Neural-network predictions for known or invented materials (not calculations).

With ML-r2SCAN meta-GGA, we obtain for Ge2CdAl (space group P4/mmm) an E-modulus of 41.1 GPa.